Estimates, from a fitted model

Columns: ML-estimated linear thermal expansion coefficient [10⁻⁶ K⁻¹]; ML-estimated compression modulus [GPa]; ML-estimated atomic volume Ω [Å³]; ML-estimated thermal conductivity [W/(cm K)]; ML-estimated formation enthalpy per atom [eV atom⁻¹]
Mo0.5V0.5 is 7.4, 218, 14.55, 1.0, -0.12
PdBr4 is 28.7, 14.6, 28.5, 0.017, -0.26
RhCoSeSi is 11.4, 143, 14.26, 0.071, -0.51
Sn4Ag4Y3 is 16.1, 75, 22.7, 0.19, -0.53
PdCa2O3 is 10.2, 120, 13.20, 0.055, -2.44
Ga2AgO4 is 7.6, 164, 11.42, 0.046, -1.65
monoclinic Co3YCa4O10 [Cm, no. 8] is 10.6, 138, 12.06, 0.026, -2.53
FeSi2HO6 is 7.8, 76, 10.85, 0.058, -2.44